Machine-learning estimates, not calculations

[ML-estimated HSE06] α-GaN, Zr in place of one Ga atom beside C in place of one N atom: binding energy with pair and constituents neutral = 2.91 eV
[estimated HSE06] baddeleyite-type HfO2, first-neighbour pair formed by a single Co interstitial and W occupying one Hf site (remark: shallow levels aren't counted): (-2/-3) level measured from the valence band maximum = 5.25 eV
[ML-predicted HSE06] rutile SnO2, Re on the Sn sublattice adjacent to the Sn_i defect: binding energy (positive if they attract) (Re_Sn(+1) + Sn_i(+2) + e⁻ → Re_Sn–Sn_i(+2)) = 0.67 eV
[ML-estimated HSE06] wurtzite AlN [P63mc], Na substituting for Al beside Li in place of one Al atom: pair binding energy at total charge -1 = 0.98 eV
[ML-estimated HSE06] Hf0.5Zr0.5O2 in hafnia's polar orthorhombic form, with Hf and Zr in alternate (001) planes, complex of gallium substituting for hafnium and lithium replacing a zirconium atom: binding energy evaluated at the host's own trapped hole's level = 0.71 eV
[surrogate HSE06] YOF [R-3m], migration of interstitial tin, rhombohedral, charge 0: migration barrier = 1.4 eV
[estimated HSE06] wurtzite ZnO, Li occupying one Zn site as a nearest neighbour of one Ti atom in place of a host Zn atom: binding energy with pair and constituents neutral = 3.26 eV
[estimated HSE06] zinc-blende GaAs, substitutional B on the Ga site in the first coordination shell of the Be_Ga substitutional defect: binding energy evaluated at the valence band's top = -0.07 eV